ML estimates

* Ga2Mg3P4 [Pbam, orthorhombic]: ML-r²SCAN shifted to the HSE06 gap onset of direct absorption at 10 per μm 2.83 eV
* F2MoO2 [P4/mmm, tetragonal]: ML-r²SCAN+rVV10 shifted to the HSE06 gap onset of direct absorption at 10 per μm 4.60 eV
* ordered KI0.5Cl0.5 [R-3m, rhombohedral]: ML-r²SCAN shifted to the HSE06 gap + spin-orbit coupling onset of direct absorption at 10 per μm 5.90 eV
* CaCdF8NaY [P-1, triclinic]: ML-r²SCAN shifted to the HSE06 gap onset of direct absorption at 10 per μm 8.55 eV
* Cu3O12Te2Zn3 [I213, cubic]: ML-r²SCAN shifted to the HSE06 gap onset of direct absorption at 10 per μm 3.72 eV
* Bi4Cs6O9 [P-1, triclinic]: ML-r²SCAN shifted to the HSE06 gap onset of direct absorption at 10 per μm 4.08 eV
* MgMnO5P [C2/c, monoclinic]: ML-r²SCAN+U shifted to the HSE06 gap onset of direct absorption at 10 per μm 4.23 eV
* Li5Th2V2CoO12 [P-1]: ML-r²SCAN+U shifted to the HSE06 gap onset of direct absorption at 10 per μm 4.12 eV
* Ag2AsRbS4 [I-42m, tetragonal]: ML-r²SCAN shifted to the HSE06 gap onset of direct absorption at 10 per μm 3.10 eV
* I2MnO6Pa [P1, triclinic]: ML-r²SCAN+U shifted to the HSE06 gap onset of direct absorption at 10 per μm 2.75 eV
* Ba2Cu2Se2Te [C2/m, monoclinic]: ML-r²SCAN+rVV10 shifted to the HSE06 gap onset of direct absorption at 10 per μm 2.59 eV
* C8H8N6S3 [P-1, triclinic]: ML-r²SCAN+rVV10 shifted to the HSE06 gap onset of direct absorption at 10 per μm 3.65 eV